Machine-learning estimates, not calculations

| Formula | Method | W_sep [J m⁻²] |
|---|---|---|
| orthorhombic BaSiO3(001)/orthorhombic LaGaO3(110) | surrogate r²SCAN+rVV10 | 1.1 |